Machine-learning estimates, not calculations

* ZnTe [F-43m], interstitial H, q = -1, zinc-blende: estimated r2SCAN migration barrier 0.81 eV
* 3C-SiC, Nb interstitial carrying total charge +2: ML-HSE06 diffusion barrier 2.3 eV
* TiO2 [I41/amd], vacancy-mediated fluorine diffusion, anatase, on O's site, paired with a vacancy of O, charge +1: ML-r2SCAN diffusion barrier 2.35 eV